At the ML-r2SCAN level, a CoSn2/SiGe (110) Schottky contact shows a specific interfacial energy of 0.7 J m⁻².

According to ML-r2SCAN, a Zr2Ga/SiGe (001) Schottky contact has a specific interfacial energy of -0.2 J m⁻².

At the ML-r2SCAN level, a TiZn2/Si (110) Schottky contact, with interfacial S shows a specific interfacial energy of 0.2 J m⁻².

At the ML-r2SCAN level, a VPd2/Ge (001) Schottky contact shows a specific interfacial energy of 0.0 J m⁻².

According to ML-r2SCAN, a GdSi2/InGaP2 (001) Schottky contact has a specific interfacial energy of -0.6 J m⁻².

According to ML-r2SCAN, ZrCr2 on Si(110), with segregated Mg has a specific interfacial energy of -0.1 J m⁻².

According to ML-r2SCAN, an AuGa/Si (111) Schottky contact has a specific interfacial energy of 0.6 J m⁻².

According to ML-r2SCAN, a Sc3RuC4/GaP (001) Schottky contact has a specific interfacial energy of -0.3 J m⁻².

At the ML-r2SCAN level, an YIn3/diamond (001) Schottky contact shows a specific interfacial energy of 4.0 J m⁻².

According to ML-r2SCAN, a ScAs/BeTe (001) Schottky contact has a specific interfacial energy of 0.5 J m⁻².

According to ML-r2SCAN, a LaS/AlGaN2 (000-1) Schottky contact has a specific interfacial energy of 1.3 J m⁻².

At the ML-r2SCAN level, a Pt2Si/GaAs (001) Schottky contact shows a specific interfacial energy of 0.9 J m⁻².

At the ML-r2SCAN level, an IrGa/Si (111) Schottky contact, with interfacial Ge shows a specific interfacial energy of 0.0 J m⁻².

According to ML-r2SCAN, ZrPd3 on InGaP2(001) has a specific interfacial energy of 0.8 J m⁻².

According to ML-r2SCAN, a LaSi2/diamond (111) Schottky contact has a specific interfacial energy of 2.9 J m⁻².

At the ML-r2SCAN level, a C49-TiSi2/InAs (110) Schottky contact shows a specific interfacial energy of 0.9 J m⁻².